Formula  Symmetry  Case  Functional  Remark  Result
Pt₃Rh₁₃V₄(001) surface  P4/mmm, tetragonal  -  ML-r2SCAN  -  surface energy γ 1.99 J/m^2
K3LuSi2O7  P63/mmc  -  ML-r2SCAN  -  conduction-band effective mass 0.55 m₀
GaO₆PdRh  P4₂nm, tetragonal  -  ML-evGW0  -  predicted E_gap 0.77 eV
Gd2Ge2O3Se2  I4/mmm  neutral Gd vacancy, Gd-rich  ML-r2SCAN  -  defect formation enthalpy ΔHf 8.49 eV
Cu₂Nb₃Tl₂  P4/nmm, tetragonal  -  ML-r2SCAN  -  formation enthalpy 0.09 eV/atom
BaMnO₂  Pna2₁, orthorhombic  -  ML-r2SCAN  -  conduction-band effective mass 0.51 m₀
F-43m AlSb(110) on Pm-3m BaSnO3(110)  -  -  ML-r²SCAN+rVV10  this method failed a lab check  work of separation 1.77 J/m^2
Ba₈HfO₂₄Ti₇  I4mm, tetragonal  -  ML-r2SCAN  -  conduction-band effective mass 0.81 m₀
interface between YB₂ and ZnO(0001)  -  -  ML-r2SCAN  -  interface energy E_int -4.87 J/m^2
PPtZr(100) surface  Pnma, orthorhombic  -  ML-r2SCAN  -  surface energy γ 1.68 J/m^2
AgO₅Y₃  Pnma, orthorhombic  -  ML-r2SCAN  -  predicted E_gap 2.75 eV
InPt₂  Pnma, orthorhombic  -  ML-r2SCAN  -  bulk modulus K 188 GPa